Predictions of a model fitted to DFT for known or invented materials.

Al host with Tl solute at T = 700 K by ML-r2SCAN meta-GGA -> GB segregation free energy -0.75 eV
AgCuAl2S4 in I-42m, tetragonal, Cu_Ag by ML-DD-RSH-CAM (remark: further charges may be stable) -> (0/+) thermodynamic transition level above the valence band edge 0.59 eV